Machine-learning estimates, not calculations

ML-estimated r2SCAN+rVV10 gives cubic LaSe(100) deposited on cubic V3Sb(100) a W_sep of 1.78 J m-2. ML-estimated r2SCAN+rVV10 gives Cmcm CaAg(010) on P-1 In4Sn3O12(001) (remark: this method failed a lab check: work of separation) a W_sep of 2.83 J m-2. ML-estimated r2SCAN+rVV10 predicts that I-4 Zr3Te(110) on P4/nmm SrTiN2(001) (remark: this method failed a lab check: work of separation) has a W_sep of 2.03 J m-2. ML-estimated r2SCAN+rVV10 gives Na(110) on Li2CO3(001) (remark: this method failed a lab check: a work of adhesion's change between two substrates) a W_sep of 0.44 J m-2. ML-estimated r2SCAN+rVV10 gives orthorhombic Ag2O3(010) deposited on tetragonal AgTcO4(001) a W_sep of 1.03 J m-2. ML-estimated r2SCAN+rVV10 gives tetragonal Ti4O5(001) deposited on cubic NaH(100) (remark: this method failed a lab check: work of separation) a W_sep of 1.23 J m-2. ML-estimated r2SCAN+rVV10 gives Pnma PdGe(111) on P4/mmm CoPt(100) a W_sep of 3.53 J m-2. ML-estimated r2SCAN+rVV10 gives CoAl(110) on MoO2(010) (tugarinovite structure) (remark: this method has passed no lab check, and failed one on pairs that react) a W_sep of 1.84 J m-2.